| Compound | Space group | Functional | Bulk modulus B0 [GPa] |
|---|---|---|---|
| ZnCrO(AsO4) | P-1 | ML-r²SCAN+U | 123 |
| C7H12ClNO6 | P-1 | ML-r²SCAN+rVV10 | 17.5 |